Surrogate-model predictions for real and hypothetical materials.

Within ML-HSE06, on the structure from r2SCAN, Cs2AgGaCl6 (Imm2) is found to have an ε∞ (HSE06) of 2.98.
Within ML-r2SCAN+rVV10, TiFe2C2(132) (Cmcm) is found to have a surface energy σ of 2.09 J/m^2.